# Surrogate-model predictions

We ran ML-r2SCAN+U on the Cd_Ta–Ta_Cd double antisite in Ni3Cd7TaO15 (#148) (charge: 0) and found that its energy cost of swapping two nearby atoms is 1.43 eV.
When a neutral Ag vacancy in Cs2Ag2GeTe4 (C222) (Ag-rich) is calculated with ML-r2SCAN+rVV10, the formation enthalpy is 0.62 eV.
We ran ML-DFT-r2SCAN on YNi on diamond(111) and found that its energy per unit interface area is 2.55 J/m².
We ran ML-r2SCAN+rVV10 on BaCs2P2O6 (#166) and found that its formation energy per atom is -2.68 eV/atom.